{"formula": "ZnCd3Te4", "sg": "P1", "xc": "ML-r2SCAN meta-GGA", "remark": "without LO-TO splitting", "highest-frequency Γ mode without LO–TO splitting [cm^-1]": 172}
{"formula": "La4GeS3", "sg": "I4/mmm", "xc": "ML-r2SCAN meta-GGA", "bulk modulus B [GPa]": 76}
{"formula": "Rb2SnBr5Cl", "sg": "R-3m", "xc": "ML-r2SCAN+rVV10", "hole effective mass mp* [m₀]": 1.5}
{"formula": "Zr3Nb5Cu4", "sg": "P4/mmm", "case": "(211) surface", "xc": "ML-r2SCAN meta-GGA", "E_vac − EF [eV]": 3.8}
{"formula": "HfO2–B2O3 glass (91.9 mol% HfO2, 8.1 mol% B2O3)", "xc": "ML-r2SCAN with HSE06's shift", "remark": "a learned potential made the glass; this method failed a lab check", "predicted Tauc-plot optical bandgap [eV]": 5.5}
{"formula": "SrPbSe2", "sg": "R-3m", "xc": "ML-r2SCAN+rVV10", "enthalpy of formation [eV atom⁻¹]": -1.5}
{"formula": "Y5AsS4", "sg": "I4/mmm", "xc": "ML-r2SCAN+rVV10", "bulk modulus B [GPa]": 97}
{"formula": "K(110) on ThO2(110) (fluorite structure)", "xc": "ML-r2SCAN+rVV10 with HSE06 band edges", "Schottky barrier Φn [eV]": 1.8}
{"formula": "La3Fe2N6", "sg": "I4/mmm", "xc": "ML-r2SCAN meta-GGA", "predicted E_gap [eV]": 0.0}
{"formula": "F-43m AlP(110) on R-3c Al2O3(01-12), fit 2", "xc": "ML-r2SCAN+rVV10", "remark": "this method failed a lab check", "ideal work of separation (W_sep) [J m-2]": 1.0}
{"formula": "Ti2ReW", "sg": "Pm-3m", "xc": "ML-r2SCAN meta-GGA", "resistivity ρ at 300 K [micro-ohm cm]": 19}
{"formula": "ErPt2 deposited on SiGe(110)", "xc": "ML-r2SCAN meta-GGA", "interfacial energy [J m-2]": 0.2}